Neural-network predictions for materials that may not exist (not first-principles results).

Within ML-r²SCAN+rVV10, a-Mo9Si66N19H6 (ρ = 2.424 g/cm³) (remark: a learned potential made the glass) is found to have a Young's modulus of elasticity of 137 GPa.
a-Si62N15C12H11 (ρ = 2.229 g/cm³) was studied in ML-r²SCAN+rVV10 (remark: a learned potential made the glass), where its Young's modulus of elasticity equals 118 GPa.
a-Si47As15Te38 was studied in ML-r²SCAN+rVV10 (remark: a learned potential made the glass), where its Young's modulus of elasticity equals 32.3 GPa.
Within ML-r²SCAN+rVV10, amorphous Fe43Ta35La22 oxide (remark: a learned potential made the glass) is found to have a Young's modulus of elasticity of 89 GPa.
Within ML-r²SCAN, a-Ni38Fe33B29 (remark: a learned potential made the glass; the modulus is about 15% above a fully relaxed glass's) is found to have a Young's modulus of elasticity of 172 GPa.
Within ML-r²SCAN+rVV10, a-(ZrO2)0.719(Y2O3)0.124(HfO2)0.157 (remark: a learned potential made the glass) is found to have a Young's modulus of elasticity of 136 GPa.
Within ML-r²SCAN+rVV10, amorphous Si60La30Ti10 oxide (remark: a learned potential made the glass) is found to have a Young's modulus of elasticity of 73 GPa.
Within ML-r²SCAN, a-Mo20Zr11Ge69 (remark: a learned potential made the glass; the modulus is about 15% above a fully relaxed glass's) is found to have a Young's modulus of elasticity of 100 GPa.
Within ML-r²SCAN+rVV10, a-(In2O3)0.236(HfO2)0.392(ZnO)0.257(Ga2O3)0.115 (remark: a learned potential made the glass) is found to have a Young's modulus of elasticity of 115 GPa.
amorphous B58Bi34Nb8 oxide was studied in ML-r²SCAN+rVV10 (remark: a learned potential made the glass), where its Young's modulus of elasticity equals 49.6 GPa.
amorphous Ge56S26Te18 was studied in ML-r²SCAN+rVV10 (remark: a learned potential made the glass), where its Young's modulus of elasticity equals 38.4 GPa.
amorphous Al23S62Te15 was studied in ML-r²SCAN+rVV10 (remark: a learned potential made the glass), where its Young's modulus of elasticity equals 25.9 GPa.
a-(ZrO2)0.582(Nb2O5)0.188(SiO2)0.206(Al2O3)0.024 was studied in ML-r²SCAN+rVV10 (remark: a learned potential made the glass), where its Young's modulus of elasticity equals 100 GPa.
a-(Ga2O3)0.31(La2O3)0.278(BaO)0.413 was studied in ML-r²SCAN+rVV10 (remark: a learned potential made the glass), where its Young's modulus of elasticity equals 64 GPa.
Within ML-r²SCAN, a-Co80B6P14 (remark: a learned potential made the glass; the modulus is about 15% above a fully relaxed glass's) is found to have a Young's modulus of elasticity of 161 GPa.
a-Hf66Si17N17 (ρ = 2.592 g/cm³) was studied in ML-r²SCAN+rVV10 (remark: a learned potential made the glass), where its Young's modulus of elasticity equals 169 GPa.
a-Bi40As19Te32Se9 was studied in ML-r²SCAN+rVV10 (remark: a learned potential made the glass), where its Young's modulus of elasticity equals 25.0 GPa.
Within ML-r²SCAN+rVV10, a-(Ga2O3)0.37(SiO2)0.519(Nb2O5)0.111 (remark: a learned potential made the glass) is found to have a Young's modulus of elasticity of 72 GPa.
a-(TiO2)0.913(Nb2O5)0.087 was studied in ML-r²SCAN+rVV10 (remark: a learned potential made the glass), where its Young's modulus of elasticity equals 115 GPa.
Within ML-r²SCAN+rVV10, a-Si0.77Ta0.16Ba0.07O0.863N0.765 (remark: a learned potential made the glass) is found to have a Young's modulus of elasticity of 125 GPa.
a-(Ga2O3)0.358(Y2O3)0.308(HfO2)0.333 was studied in ML-r²SCAN+rVV10 (remark: a learned potential made the glass), where its Young's modulus of elasticity equals 118 GPa.
amorphous Bi81Ni11La8 oxide was studied in ML-r²SCAN+rVV10 (remark: a learned potential made the glass), where its Young's modulus of elasticity equals 42.8 GPa.
Within ML-r²SCAN+rVV10, a-As21Te61Se18 (remark: a learned potential made the glass) is found to have a Young's modulus of elasticity of 18.1 GPa.
a-(Al2O3)0.85(Ta2O5)0.15 was studied in ML-r²SCAN+rVV10 (remark: a learned potential made the glass), where its Young's modulus of elasticity equals 152 GPa.